ML estimates for materials that may not exist (not calculations)

Within ML-r2SCAN+rVV10, amorphous Te-Si-Ge (31 at.% Si and 25 at.% Ge, balance Te) (remark: a learned potential made the glass) is found to have a mass per unit volume of 4.60 g/cc.
amorphous Ti-Al-W-Ta (24 at.% Al, 23 at.% W and 4 at.% Ta, balance Ti) was studied in ML-r2SCAN (remark: a learned potential made the glass), where its mass per unit volume equals 7.95 g/cc.
Within ML-r2SCAN, amorphous Al-Zr-Ta (11 at.% Zr and 3 at.% Ta, balance Al) (remark: a learned potential made the glass) is found to have a mass per unit volume of 4.17 g/cc.
amorphous Zn76La17B7 oxynitride with 44% N was studied in ML-r2SCAN+rVV10 (remark: a learned potential made the glass), where its mass per unit volume equals 5.56 g/cc.
Within ML-r2SCAN+rVV10, amorphous Ge51Se28Te11S10 (remark: a learned potential made the glass) is found to have a mass per unit volume of 4.77 g/cc.
amorphous silicon boron titanium oxide (Si0.74B0.21Ti0.05O1.895) was studied in ML-r2SCAN+rVV10 (remark: a learned potential made the glass), where its mass per unit volume equals 2.17 g/cc.
amorphous Si53Sr34Al9B4 oxide was studied in ML-r2SCAN+rVV10 (remark: a learned potential made the glass), where its mass per unit volume equals 3.22 g/cc.
amorphous Si57Co43 oxide was studied in ML-r2SCAN+rVV10 (remark: a learned potential made the glass), where its mass per unit volume equals 3.10 g/cc.
Within ML-r2SCAN+rVV10, amorphous Al21Te42Se32S5 (remark: a learned potential made the glass) is found to have a mass per unit volume of 4.71 g/cc.
Within ML-r2SCAN+rVV10, amorphous As-Sb-Se (21 at.% Sb and 17 at.% Se, balance As) (remark: a learned potential made the glass) is found to have a mass per unit volume of 5.18 g/cc.
Within ML-r2SCAN+rVV10, amorphous Si31.1B5.8Ca4.6O24.6N33.9 (remark: a learned potential made the glass) is found to have a mass per unit volume of 2.70 g/cc.
amorphous Sn74Zr18Ge8 oxide was studied in ML-r2SCAN+rVV10 (remark: a learned potential made the glass), where its mass per unit volume equals 6.20 g/cc.